Machine-learning estimates, not calculations

When La(001) on top of Re-terminated rhenium diboride-structured ReB2(0001) is calculated with ML-predicted r²SCAN+rVV10 (remark: this method has passed no lab check, and failed one on pairs that react), the work of separation is 2.9 J/m².